According to ML-r2SCAN+rVV10, F-43m SiC(110) on Pnma BeAl2O4(010) (remark: this method failed a lab check) has a separation work of 1.97 J m⁻².

According to ML-r2SCAN+rVV10, Al (110) deposited on Sc2O2S (0001) (remark: this method failed a lab check) has a separation work of 0.74 J m⁻².

According to ML-r2SCAN+rVV10, TaSi2 (0001) deposited on Te4O9 (0001) (remark: this method failed a lab check) has a separation work of 1.72 J m⁻².

At the ML-r2SCAN+rVV10 level, MgSe (100) deposited on Sr3SiO (010) (remark: this method failed a lab check) shows a separation work of 0.83 J m⁻².